# Neural-network predictions for possibly hypothetical materials

When rhombohedral Bi2Se2S (R-3m, #166) is calculated with ML-HSE06+D3, the predicted Eg is 0.7 eV. We ran ML-r²SCAN+rVV10 on monoclinic Mg2Al6Cd3Se4S10 (P2_1, #4) and found that its lattice contribution to the thermal conductivity at 300 K (directional average, single isotope per element, r2SCAN + BTE) is 4 W m⁻¹ K⁻¹. We ran ML-HSE06 + spin-orbit coupling on the In0.375Ga0.625As0.875Sb0.125/Mg0.4375Cd0.5625S interface (substrate: InP(001)) (remark: this method failed a lab check) and found that its CBO (Cd0.5625Mg0.4375S relative to In0.375Ga0.625As0.875Sb0.125) is 0.5 eV. We ran ML-r²SCAN+U on monoclinic LaLuV2O6 (lanthanum lutetium vanadium oxide) (P2_1, #4) and found that its conduction-band effective mass is 7 m_e. We ran ML-r²SCAN+D3 on a-Ge0.07Sb0.13Te0.47Se0.33 (remark: a learned potential made the glass) and found that its formation energy is 0.0 eV atom⁻¹. When the (112) surface of Ta2RuRh (I4/mmm) is calculated with ML-RPBE, the DFT (RPBE) adsorption energy for H* is -0.6 eV. When cubic Hf2ZnCr4OsW (Fm-3m, #225) is calculated with ML-DFT (r2SCAN), the ħω_p is 2.4 eV. We ran ML-DFT (r2SCAN) on YW in contact with ZrO2 (remark: a learned potential made the glass) and found that its work of separation W_sep without relaxation is 4.0 J/m². When a neutral O vacancy in Ca2PtGeSi2O10 (Pc) (O-rich) is calculated with ML-DFT (r2SCAN), the ΔEf is 2.2 eV. We ran ML-r²SCAN with HSE06 band edges on a silver substitutional on mercury (Ag_Hg) in triclinic Hg2P2O7·2H2O (P-1, #2) (remark: further charges may be stable) and found that its (0/+1) donor level above the valence band is 0.6 eV. We ran ML-DFT (r2SCAN) on Au0.46Ni0.43P0.11 metallic glass (remark: a learned potential made the glass) and found that its mass per unit volume is 13.6 g cm⁻³. We ran ML-r²SCAN+rVV10 with HSE06 band edges on interstitial antimony (Sb_i) in monoclinic GaAl2Sb3 (gallium aluminum antimonide) (Cc, #9) (remark: further charges may be stable) and found that its (−1/0) acceptor level above the valence band is 0.7 eV. When a neutral missing manganese atom (v_Mn) in triclinic MnPd3O8 (manganese palladium oxide) (P-1, #2) (Mn-rich conditions) is calculated with ML-DFT (r2SCAN), the ΔEf is 8.6 eV. We ran ML-DFT (r2SCAN) on rhombohedral PdMg16Hf15O48 (palladium magnesium hafnium oxide) (R3, #146) and found that its G-modulus is 95 GPa. We ran ML-DFT (r2SCAN) on Sc4PdPt2Ir (R-3m) and found that its ħω_p is 5.5 eV. We ran ML-DFT (r2SCAN) on InP(110) contacted by Ni4B3 and found that its interface energy is 1.1 J/m². We ran ML-r²SCAN with hybrid band edges on a Si0.7Ta0.3O2.15 gate dielectric on AlGaAs2 (remark: a learned potential made the glass; this method failed a lab check) and found that its electron tunneling barrier is 1.3 eV. We ran ML-r²SCAN+rVV10 on the (105) surface of KHg2InSe4 (I-42m) and found that its VBM depth below vacuum is 5.3 eV. When F on O's site in Ag2GeO3 (P212121) is calculated with ML-r²SCAN with HSE06 band edges (remark: further charges may be stable), the (0/+1) donor level above the valence band is 1.2 eV. When the (100) face of monoclinic Rh6Ir2Cu intermetallic (C2/m, #12) is calculated with ML-DFT (r2SCAN), the vacuum work function is 4.9 eV. We ran an ML model of a dielectric-dependent hybrid + spin-orbit coupling on the β-Al0.25In0.25Ga1.5O3/β-Ga1.75In0.25O3 interface (substrate: β-AlIn0.25Ga0.75O3(001)) (remark: this method failed a lab check) and found that its VBO (β-Al0.25In0.25Ga1.5O3 relative to β-In0.25Ga1.75O3) is 0.0 eV. When AlGaAs2(110) contacted by Nb3Ge is calculated with ML-DFT (r2SCAN), the interface energy is 0.8 J/m². We ran ML-DFT (r2SCAN) on tetragonal Lu2Au2Sn intermetallic (P4_2/mnm, #136) and found that its predicted Eg is 0.0 eV. When orthorhombic ordered ZnSe0.25S0.75 (Pmn2_1, #31) is calculated with ML-r²SCAN+rVV10, the lattice contribution to the thermal conductivity at 300 K (directional average, single isotope per element, r2SCAN + BTE) is 22 W m⁻¹ K⁻¹. When monoclinic Cs2WO2S2 (C2/c, #15) is calculated with ML-hybrid DFT (HSE06), the clamped-ion dielectric permittivity ε(∞) is 3.1. When trigonal Sr6CuAg intermetallic (P-31c, #163) is calculated with ML-DFT (r2SCAN), the predicted Eg is 0.0 eV. We ran ML-r²SCAN+rVV10 on GdSc15O24 (R-3) and found that its mh* is 5 m_e. When amorphous tungsten zirconium oxynitride (Zr/(W+Zr) = 0.38, N/(N+O) = 0.29) is calculated with ML-r²SCAN+rVV10 (remark: a learned potential made the glass), the modulus of elasticity is 97 GPa. We ran ML-DFT (r2SCAN) on a-Al0.38Si0.33Ta0.29O1.955 (remark: a learned potential made the glass) and found that its formation energy is -3.0 eV atom⁻¹. When Rh on Sb's site in KSb (P21/c) is calculated with ML-r²SCAN+rVV10 with HSE06 band edges (remark: further charges may be stable), the (0/+1) donor level above the valence band is 0.2 eV. We ran ML-DFT (r2SCAN) on the (101) face of monoclinic Ca3EuAg4Sb4 (calcium europium silver antimonide) (Pm, #6) and found that its surface energy is 0.7 J/m². When triclinic C10H18N8O14U (P-1, #2) is calculated with ML-r²SCAN+rVV10, the mh* is 19 m_e.